ML estimates for possibly hypothetical materials:

ML-r²SCAN + SOC run on Zn2Nd2O5 (R3m, #160) finished: hole-band spin splitting = 0.07 meV
ML-r²SCAN + SOC run on SrBi2O6 (P6_3/mcm, #193) finished: hole-band spin splitting = 0.00 meV
ML-r²SCAN + SOC run on Mg2Tl3Fe2S6 (Pnma, #62) finished: hole-band spin splitting = 0.00 meV
ML-r²SCAN + SOC run on RhSeF (P6_3mc, #186) finished: hole-band spin splitting = 70.99 meV